# Output of a DFT surrogate for possibly hypothetical materials (not calculations)

With ML-r2SCAN, we obtain for an isolated Al impurity in Cu a ΔH_sol (elemental solute reference) of -0.76 eV.